Machine-learning estimates, not calculations

{"formula": "NiSi2", "sg": "Fm-3m", "case": "Cd on the Si site paired with a Si vacancy, fluorite-type", "xc": "ML-estimated r2SCAN", "hopping barrier for long-range diffusion [eV]": 2.07}